Estimates, from a fitted model

For each compound: ML-estimated C_11 [gigapascals]; ML-estimated bulk modulus B [GPa]; ML-estimated thermal conductivity [W m⁻¹ K⁻¹]; ML-estimated atomic volume [Å³]; ML-estimated Debye temperature θ_D [K]
Sr₃GdFe₃O₉ 214, 141, 3.6, 13.06, 433
Ge₀.₉₃Sn₀.₀₇ 117, 71, 10, 23.4, 340
SnN 168, 91, 32, 15.37, 348
scandium sesquiselenide (Sc₂Se₃) (R-3m, no. 166) 98, 52, 3.3, 24.0, 292
Na1.52Sm0.48CoO4 103, 64, 1.9, 13.34, 362
Co1.176Mn1.764Ge 237, 170, 6.7, 12.25, 419
Ta₀.₇₅I₀.₂₅ 203, 88, 11, 20.6, 201
Zn3Hg2S5 102, 67, 1.3, 21.7, 238
CoPd₇ 227, 189, 63, 14.37, 297
Re₀.₃₂Ru₀.₆₈ 593, 335, 69, 13.89, 490
Hf₂CoCd 192, 119, 21, 18.48, 257
Mg2C 273, 98, 20, 13.51, 795
Zr0.37Au0.63 193, 149, 20, 18.63, 246
cesium magnesium tribromide (CsMgBr₃) 27.9, 14.7, 0.57, 33.1, 137
Ba₄Al₂₀Hg₃ (Pm-3n, no. 223) 102, 59, 19, 22.5, 328